# Values estimated by a neural network for real and hypothetical materials

ML-r2SCAN meta-GGA run on Sr2Rh6As5 in I4/mmm finished: formation energy = -0.80 eV per atom
ML-r2SCAN meta-GGA run on TiSn4Pd7 in C2/m finished: formation energy = -0.48 eV per atom
ML-r2SCAN meta-GGA run on La4Mn2Ga3Fe14C5 in I-4m2 finished: formation energy = -0.08 eV per atom
ML-r2SCAN meta-GGA run on Hf5Al in P4/mmm finished: formation energy = -0.10 eV per atom
ML-r2SCAN meta-GGA run on Nd2TiVO6 in I4/m finished: formation energy = -3.38 eV per atom
ML-r2SCAN meta-GGA run on Y3ZrAl8 in R3m finished: formation energy = -0.55 eV per atom
ML-r2SCAN meta-GGA run on Mg4Rh6SbAs6 in Im-3m finished: formation energy = -0.58 eV per atom
ML-r²SCAN+U run on CuNiMo2Ir2O12 in P2_1/m finished: formation energy = -1.38 eV per atom